Estimated by a model fitted to DFT

We ran estimated r2SCAN+rVV10 on a film of P4/nmm tin monoxide (001) on I4/mmm bismuth oxyselenide (103) and found that its separation work is 0.41 J m-2. When caesium chloride-type ruthenium monosilicide (110) with a chromium (110) overlayer is calculated with estimated r2SCAN+rVV10 (remark: this method has passed no lab check, and failed one on pairs that react), the ideal work of separation (W$_{sep}$) is 4.48 J m-2. When a film of Pnma diniobium carbide (100) on Im$\bar{3}$m molybdenum (110) is calculated with estimated r2SCAN+rVV10, the separation work is 3.81 J m-2. When a film of Pnma Ru$_4$Si$_3$ (001) on Pmmn Cu$_3$Al (021) is calculated with estimated r2SCAN+rVV10, the separation work is 3.95 J m-2. We ran estimated r2SCAN+rVV10 on a film of R$\bar{3}$m NaRhO$_2$ (10$\bar{1}$4) on I4/mmm Rb$_2$CaH$_4$ (001) and found that its separation work is 0.68 J m-2. When Fd-3m LiGa(111) on Fm-3m CaTe(100) is calculated with estimated r2SCAN+rVV10 (remark: this method failed a lab check: work of separation), the separation work is 0.43 J m-2. When Mo-terminated CuAl2-type dimolybdenum boride (001) with a barium (110) overlayer is calculated with estimated r2SCAN+rVV10 (remark: this method has passed no lab check, and failed one on pairs that react), the ideal work of separation (W$_{sep}$) is 1.95 J m-2. We ran estimated r2SCAN+rVV10 on a film of P6$_3$/mmc lutetium (0001) on P$\bar{3}$m1 dititanium oxide (01$\bar{1}$1) and found that its separation work is 2.54 J m-2. When a film of Fm$\bar{3}$m gold (111) on P4/nmm Bi$_2$OS$_2$ (001) is calculated with estimated r2SCAN+rVV10 (remark: this method failed a lab check: work of separation), the separation work is 0.69 J m-2. We ran estimated r2SCAN+rVV10 on I4/mmm TiGa3(001) on I41/a CaWO4(101) (remark: this method failed a lab check: work of separation) and found that its separation work is 0.78 J m-2. We ran estimated r2SCAN+rVV10 on Fm-3m SrF2(111) on F-43m AlAs(111)A and found that its separation work is 1.06 J m-2. When a film of Fm$\bar{3}$m gold (111) on P6$_2$22 tantalum digermanide (10$\bar{1}$0) is calculated with estimated r2SCAN+rVV10, the separation work is 2.49 J m-2. We ran estimated r2SCAN+rVV10 on P63/mmc Ti(10-10) on Fm-3m ScS(100) and found that its separation work is 2.2 J m-2. When Cmc21 Al4CO4(110) on Fm-3m K2Te(111) is calculated with estimated r2SCAN+rVV10, the separation work is 0.71 J m-2. When a film of R$\bar{3}$m Bi$_3$Se$_4$ (0001) on P$\bar{3}$m1 silicon ditelluride (01$\bar{1}$1) is calculated with estimated r2SCAN+rVV10, the separation work is 0.2 J m-2. We ran estimated r2SCAN+rVV10 on a film of P2$_1$/m tantalum triselenide (10$\bar{2}$) on Fm$\bar{3}$m rubidium hexachlorostannate (110) (remark: this method failed a lab check: work of separation) and found that its separation work is 0.25 J m-2.